Estimates, from a fitted model

# ML-estimated Poisson coefficient; ML-estimated modulus of compression [gigapascals]
Ta$_{0.41}$V$_{0.59}$C$_{0.99}$ is 0.21 306
CBr3 is 0.27 8.5
Ta0.98Na0.02C0.99 is 0.23 340
Ti$_{0.88}$Ga$_{0.12}$ is 0.30 107
NaCl-type HfO is 0.30 225
Sr3FeS4 is 0.26 57
PbSn is 0.39 44.7
MoSn is 0.27 139